Estimates only: a machine-learned model predicted what each named method would give, and no value below is a calculation or measurement. Some random noise has been added.

For reference, the ML-r2SCAN segregation energy (dopant energy at the best interface site minus that inside the semiconductor) for the Co_i defect at the interface between Ir2Si and Si(111) (remark: an idealized interface) is -1.2 eV.
Here the segregation energy per atom (most stable interface position minus a position inside the semiconductor) for an interface between amorphous Dy2O3 and SiGe(001) containing one B atom in an interstitial position (remark: an idealized interface; a learned potential made the glass) is given by ML-r2SCAN as -2.7 eV.
Next is the HfSi/SiGe(110) heterointerface hosting a single Co interstitial (remark: an idealized interface), where ML-r2SCAN puts the bulk-to-interface transfer energy (dopant energy at the best interface site minus that in the semiconductor) at -2.81 eV.
Within ML-r2SCAN, the solute segregation energy (energy with the dopant at its preferred interface site less that with it in the semiconductor) for the Ni3Ge/Si(110) interface with Cl at an interstitial site (remark: an idealized interface) comes to -1.9 eV.
The interface segregation energy for the Cr interstitial at the junction of TaC and Si(001) (remark: an idealized interface), according to ML-r2SCAN, is -2.2 eV.
The short answer is that the ML-r2SCAN interface segregation energy (lowest-energy interface site minus semiconductor bulk site) for a single Pt interstitial located at the Si(110)/Ta boundary (remark: an idealized interface) is -2.9 eV.
Entry for an interface between Pt2Ga3 (relaxed from COD 7221119) and Ge(001) containing N on a host lattice site (remark: an idealized interface): ML-r2SCAN segregation energy (dopant energy at the best interface site minus that inside the semiconductor) = -1.57 eV.
Checked the ML-r2SCAN segregation energy for Ga occupying one Si site where YRh2 meets Si(001) (remark: an idealized interface) and got about -1.25 eV.
The entry for an extra F atom between lattice sites at the junction of Sc5Pb3 and Ge(001) (remark: an idealized interface) records the ML-r2SCAN interface segregation energy (referenced to the dopant inside the semiconductor, negative if the best interface site attracts it) as about -1.5 eV.
For the interface segregation energy (lowest-energy interface site minus semiconductor bulk site) for a substitutional B atom at the junction of NiSi2 and Ge(110) (remark: an idealized interface), the ML-r2SCAN value is -0.5 eV.
The ML-r2SCAN prediction for the dopant segregation energy of the Ag interstitial at the ZrGe (FeB type)/SiGe(001) interface (remark: an idealized interface) is -2.1 eV.
If you need the dopant segregation energy for an interface between Lu (hcp) and SiGe(001) containing interstitial Zr (remark: an idealized interface), ML-r2SCAN gives -1.7 eV.
